To the reader: each result here is what a machine-learned model estimates the named functional would give, not a calculation or measurement. Some random noise has been added.

When the Mn adatom and Ti on the Te sublattice in adjacent positions in the monolayer MoTe2 lattice (remark: all defects neutral) is treated with ML-HSE06, the pairwise binding energy is about 1.8 eV.
The ML-r2SCAN+rVV10 value of the interfacial work of separation for a film of Mo(110) on C-ended W2C(110) (ζ-Fe2N structure) with a sheet density of 6.3e14 B atoms per cm² at the interface (remark: this method has passed no lab check, and failed one on pairs that react) is 4.0 J/m2.
This section concerns Sb at a site normally held by Si with an extra Fe atom between lattice sites as its nearest neighbour in silicon (remark: all defects neutral), whose defect-pair binding energy in ML-HSE06 is -0.01 eV.
Evaluating the pair binding strength (energy by which the neutral pair lies below its separate neutral constituents) for a complex of W at a site normally held by Ge and a single Zr interstitial at nearest-neighbour separation in Ge with ML-HSE06 gives 2.1 eV.
The segregation energy per atom (most stable interface position minus a position inside the semiconductor) that ML-r2SCAN assigns to a single C interstitial located at the Si(001)/ZrGe2 boundary (remark: an idealized interface) is -2.2 eV.
Result for an interface holding Mn at a coverage of 0.88 ML between Ir(111) and wurtzite-type GaN(10-10) (remark: this method failed its lab check), ML-r2SCAN+rVV10 level, impurity-modified work of separation: about 3.32 J/m².
With exchange and correlation described by ML-HSE06, the binding energy for the nearest-neighbour pair of one Li atom in an interstitial position and a single F atom replacing Te in zinc-blende ZnTe (remark: all defects neutral) is about 0.94 eV.
Modelling Cl at an interstitial site at the interface of W on Si(111) (remark: an idealized interface) with ML-r2SCAN, one finds that the segregation energy (minimum dopant energy over interface sites minus its energy within the semiconductor) is -2.2 eV.
The table lists the ML-HSE06 pair binding energy (neutral charge states, negative if unbound) for monolayer MoS2 with the Bi_Mo substitutional defect sitting right next to the O adatom as about 0.6 eV.
The ML-HSE06 data give the defect-pair binding energy (all species neutral, positive for attraction) for a vacant Mo site in monolayer MoS2 after capturing an adsorbed Li atom as 3.07 eV.
When the Re (hcp)/SiGe(110) interface with a single In atom replacing Si (remark: an idealized interface) is treated with ML-r2SCAN, the minimum segregation energy (interface minus semiconductor interior, at the most favourable site) is -1.39 eV.
Method: ML-r2SCAN; property: segregation energy (best interface site versus semiconductor bulk, negative values favour pile-up); structure: In on the Ge sublattice at an interface site in the Cr/Ge(001) stack (remark: an idealized interface); value: about -0.37 eV.
Within the ML-HSE06 approximation, the neutral-pair binding energy (positive when the pair is more stable than its separate neutral parts) for the nearest-neighbour pair of one Mo atom in an interstitial position and the Pt_i defect in Sc2O3 takes the value 1.2 eV.
The ML-r2SCAN+rVV10 prediction for the relaxed adhesion energy (work per area to split the interface, minimized over which surface keeps the impurity) of a film of Tl(0001) on lithium niobate-type LiTaO3(10-10) with 13.5 atoms/nm² of B at the interface (remark: this method failed a lab check: a work of adhesion's change between two substrates) is 0.8 J/m2.
[ML-r2SCAN] The best-site segregation energy for interstitial Mo at the interface of Si(110) with an overlayer of Ca (remark: an idealized interface) is -2.24 eV.
ML-r2SCAN | substitutional In at the interface that SiGe(001) forms with EuSi2 (ThSi2 type) (remark: an idealized interface) | interface segregation energy | -0.7 eV
Note that the ML-HSE06 interstitial binding energy (relative to the existing neutral cluster and a distant neutral interstitial, positive if bound) for a monovacancy with one Sn substituted in its first shell in Si after capturing an interstitial W atom is about 2.72 eV.
